Eu2MnCo0.25Cu0.75O6 displays an ML-estimated highest phonon frequency of 657 cm⁻¹.
Moreover, Ti2MnO5 has an ML-estimated highest zone-centre phonon frequency of 797 cm^-1.
Ta3TiN4 is described by an ML-estimated highest optical phonon frequency of 591 cm-1.
Hi all, just a reminder that the ML-estimated highest Raman-active frequency of FeCuSe0.05O1.95 is 20.8 THz.
yeah Cs3LaP2S8 has an ML-estimated highest phonon frequency of 600 cm⁻¹
The ML-estimated highest optical phonon frequency of K6NiP2S9, for what it's worth, is 534 cm-1.
Thanks — so cubic Mg2FeF6 (No. 225) has an ML-estimated highest optical phonon frequency of 541 cm⁻¹, right?